Formula, Theory, Valence band lineup (Sr2TiO4 measured from ZnIn2Se4) [eV]
"I4/mmm Sr2TiO4(001) on I-4 ZnIn2Se4(001), fit 2", ML-r²SCAN+rVV10 with HSE06 band edges, -1.3